| Compound | Symmetry | Theory | Remark | Result |
|---|---|---|---|---|
| cubic AuIr<sub>2</sub>Ga | No. 225 | ML-r2SCAN meta-GGA | - | resistivity–mean free path product (ρλ) 9 ×10⁻¹⁶ Ω m² |
| TiSi (210) with a Pt (111) overlayer | - | ML-r2SCAN+rVV10 | - | interfacial distance 1.6 angstrom |
| tetragonal MgPt<sub>5</sub>F<sub>4</sub> | No. 123 | ML-r2SCAN meta-GGA | - | imaginary part of the interband dielectric function at 1 eV 16 |
| Ru(0001) on SiO2(001) (α-cristobalite structure) | - | ML-r2SCAN+rVV10 | this method failed a lab check | work of adhesion W<sub>ad</sub> (at most 2γ_metal) 2.2 J m-2 |
| tetragonal Al<sub>2</sub>RuO<sub>6</sub> | No. 136 | ML-r2SCAN+U | - | imaginary part of the interband dielectric function at 1.5 eV 5.5 |
| Li2Bi6WO13 | I-4 | ML-r2SCAN meta-GGA | - | vibrational Helmholtz free energy at 1000 K -294 meV/atom |
| LaPt3Al2 | P6/mmm | ML-r2SCAN meta-GGA | - | minimum unscreened plasma energy over polarizations 3.8 eV |
| monoclinic Ca<sub>6</sub>La<sub>2</sub>MnZn<sub>6</sub>Cu<sub>11</sub> | No. 12 | ML-r2SCAN meta-GGA | - | lowest plasmon frequency 11 eV |